Estimates for ideal, clean interfaces

Ba$_{3}$SnO(100) on TiTc(110)
functional: ML-estimated r2SCAN+rVV10
work of separation per unit area: 2.05 J m⁻²

Pm-3m NdB6(111) on P21/m TaSe3(10-1)
functional: ML-estimated r2SCAN+rVV10
work of separation per unit area: 0.54 J m⁻²

Ir(111) on Ni$_{3}$C(10$\bar{1}$4)
functional: ML-estimated r2SCAN+rVV10
work of separation per unit area: 4.41 J m⁻²

Fm-3m DyH2(111) on Fm-3m Pb(110)
functional: ML-estimated r2SCAN+rVV10
work of separation per unit area: 1 J m⁻²

Pa-3 PdAs2(111) on R-3c Fe2O3(0001)
functional: ML-estimated r2SCAN+rVV10
remark: this method failed a lab check: work of separation
work of separation per unit area: 1.46 J m⁻²

Mg-terminated MgB$_{2}$(0001)–Sc(0001) interface
functional: ML-estimated r2SCAN+rVV10
remark: this method has passed no lab check, and failed one on pairs that react
interface separation energy: 2.14 J m⁻²

MoSi$_{2}$(001) on Hf$_{2}$Ge(101)
functional: ML-estimated r2SCAN+rVV10
work of separation per unit area: 3.47 J m⁻²

YSb(100) on CsBr(110)
functional: ML-estimated r2SCAN+rVV10
remark: this method failed a lab check: work of separation
work of separation per unit area: 0.28 J m⁻²

TiSi(110) on AgAlTe$_{2}$(110)
functional: ML-estimated r2SCAN+rVV10
remark: this method failed a lab check: work of separation
work of separation per unit area: 1.01 J m⁻²

PtSn$_{2}$(111) on SrSb$_{2}$O$_{6}$(11$\bar{2}$0)
functional: ML-estimated r2SCAN+rVV10
remark: this method failed a lab check: work of separation
work of separation per unit area: 1 J m⁻²

ScAl$_{3}$(110) on PdCoO$_{2}$(01$\bar{1}$5)
functional: ML-estimated r2SCAN+rVV10
work of separation per unit area: 3.64 J m⁻²

TiO$_{2}$(100) (P4$_{2}$/mnm) on AgAlSe$_{2}$(101)
functional: ML-estimated r2SCAN+rVV10
work of separation per unit area: 0.5 J m⁻²

BiTi$_{8}$O$_{7}$(010) on MoP$_{2}$(010)
functional: ML-estimated r2SCAN+rVV10
work of separation per unit area: 1.66 J m⁻²

I4/mcm Pt3Ge(112) on Fd-3m YIr2(110)
functional: ML-estimated r2SCAN+rVV10
work of separation per unit area: 4.5 J m⁻²

NaCl(110) on ZnSnP$_{2}$(100)
functional: ML-estimated r2SCAN+rVV10
work of separation per unit area: 0.34 J m⁻²

CaSb$_{2}$O$_{6}$(10$\bar{1}$2) on AlN(11$\bar{2}$0)
functional: ML-estimated r2SCAN+rVV10
work of separation per unit area: 2.32 J m⁻²

MnPt(101) on PrHg(111)
functional: ML-estimated r2SCAN+rVV10
work of separation per unit area: 2.59 J m⁻²

NdHg(100) on Co$_{2}$MnSi(211)
functional: ML-estimated r2SCAN+rVV10
work of separation per unit area: 3.16 J m⁻²

P-3m1 Ta2C(10-10) on I4/mmm In(001)
functional: ML-estimated r2SCAN+rVV10
work of separation per unit area: 3.03 J m⁻²

HoMg(100) on triclinic HfZrO$_{4}$(001) [baddeleyite (001)]
functional: ML-estimated r2SCAN+rVV10
remark: this method failed a lab check: work of separation
work of separation per unit area: 2.96 J m⁻²

GeSe(001) on ZnAs(001)
functional: ML-estimated r2SCAN+rVV10
work of separation per unit area: 0.44 J m⁻²

LaPt$_{2}$(100) on ZrS(001)
functional: ML-estimated r2SCAN+rVV10
work of separation per unit area: 1.38 J m⁻²

YH$_{2}$(110) on Sr$_{3}$GeO(100)
functional: ML-estimated r2SCAN+rVV10
remark: this method failed a lab check: work of separation
work of separation per unit area: 1.11 J m⁻²

TiRe(110) on Gd$_{2}$O$_{3}$(110)
functional: ML-estimated r2SCAN+rVV10
remark: this method failed a lab check: work of separation
work of separation per unit area: 2.4 J m⁻²